Compound	Symmetry	Method	Result
La2Si4Sn3Ir6Rh	R-3	ML-r2SCAN meta-GGA	ħω_p 2.7 eV
Si3Au13	#38	ML-r2SCAN meta-GGA	ħω_p 4.4 eV
Ti3Co2Ir	#164	ML-r2SCAN meta-GGA	ħω_p 3.2 eV
Ti3Be21Co28B8C	#123	ML-r2SCAN meta-GGA	ħω_p 3.0 eV
La3Cu2	R-3c	ML-r2SCAN meta-GGA	ħω_p 2.5 eV
Ca2Sc2Sb2As	#139	ML-r2SCAN+rVV10	ħω_p 2.3 eV
S2Ge3	#71	ML-r2SCAN, from the Fermi surface	average unscreened plasma frequency 3.8 eV
ZrAgZn17	#166	ML-r2SCAN meta-GGA	ħω_p 4.2 eV
Ni6Au2Zn	#69	ML-r2SCAN meta-GGA	ħω_p 5.4 eV
WPd3Pt4	I4/mmm	ML-r2SCAN meta-GGA	ħω_p 3.8 eV
NiRhIr2	#119	ML-r2SCAN meta-GGA	ħω_p 5.6 eV
ScAg5Fe7	Imm2	ML-r2SCAN meta-GGA	ħω_p 3.9 eV
Ti6AuSb	I4/mmm	ML-r2SCAN meta-GGA	ħω_p 2.4 eV
Th2PtAl7	#99	ML-r2SCAN meta-GGA	ħω_p 2.8 eV
Mg4RhIrSi2	#187	ML-r2SCAN meta-GGA	ħω_p 5.1 eV
Tm26S33	Cm	ML-r2SCAN meta-GGA	ħω_p 2.4 eV